Estimates, from a fitted model

For each compound: ML-estimated volume per atom [Å³]; ML-estimated bulk modulus K [GPa]; ML-estimated Debye temperature [K]
K2NaPO4: 14.89 43.1 382
NaPTeO₆: 12.25 65 436
AgHg₃As₂Cl₂.₈₅Br₀.₁₅: 25.4 32.6 146
NbFeW₂O₈: 11.14 211 471
SrSi₅Dy₂GeO₁₆: 13.04 130 519
Ca₂SmVO₆: 13.96 101 441
Ni₂PtP: 12.04 210 277
Sr₃As₄Cd₂: 26.8 47.6 240